Predictions of a model fitted to DFT for known or invented materials (not simulated directly).

ML-r2SCAN run on Ir3Y on amorphous SiO2 (remark: a learned potential made the glass; this method failed a lab check) finished: effective metal work function = 3.79 eV